Properties predicted by machine learning:

[ML-HSE06 + spin-orbit coupling] Hg0.625Zn0.375Te–CdTe heterointerface, (001) orientation, at the in-plane lattice constant of MgTe (remark: this method failed a lab check): valence band discontinuity ΔE_v (positive if higher in Hg0.625Zn0.375Te) = 0.31 eV